In place of calculations or measurements, all entries below give a machine-learned model's estimate of what the named method would yield. Some random noise has been added.

Surrogate HSE06 predicts the interstitial trapping energy (energy before capture minus energy after, neutral charge states throughout) for the W interstitial added to the dopant-decorated vacancy Bi2V in silicon to be about 2.53 eV.
Entry for interstitial Ni at the interface between V and Si(110) (remark: an idealized interface): surrogate r2SCAN minimum segregation energy (interface minus semiconductor interior, at the most favourable site) = -1.7 eV.
Surrogate r2SCAN predicts the solute segregation energy (energy with the dopant at its preferred interface site less that with it in the semiconductor) for Zn occupying one Si site where V3Ge meets Si(111) (remark: an idealized interface) to be -2.3 eV.
When a film of Bi(0001) on Mo-ended rhombohedral MoB2-type MoB2(0001) with an amount of F equivalent to 2.00 ML at the interface (remark: this method has passed no lab check, and failed one on pairs that react) is treated with surrogate r2SCAN+rVV10, the work of separation (relaxed separated slabs minus the joined interface, per unit area, with the impurity on its preferred side) is 0.33 J/m2.
System: the Zn2Te2V cluster in germanium; functional: surrogate HSE06; total association energy (energy released when the vacancy and all dopants come together, all species neutral): 6.79 eV.
Going by surrogate r2SCAN, the interface segregation energy (lowest-energy interface site minus semiconductor bulk site) for Co at an interstitial site sitting between the Au2Ga film and the Si(001) surface (remark: an idealized interface) should be -1.2 eV.
Modelling Zr at an interstitial site where amorphous Hf2La2O7 meets Si(001) (remark: an idealized interface; a learned potential made the glass) with surrogate r2SCAN, one finds that the segregation energy (negative when the best interface site is more stable than a site inside the semiconductor) is about -1.5 eV.
For the 1NN complex of substitutional Al on the Si site with Sb at a site normally held by N in Si3N4 (P63/m), surrogate HSE06 gives the pair binding strength (energy by which the neutral pair lies below its separate neutral constituents) as 1.9 eV.
What does surrogate r2SCAN give for the segregation energy per dopant atom of substitutional Te in the interfacial region of Li/SiGe(110) (remark: an idealized interface)? about -2.69 eV.
For reference, the surrogate HSE06 neutral complex binding energy for the Ge vacancy in SiGe (F-43m) after capturing interstitial Li is about 1.1 eV.
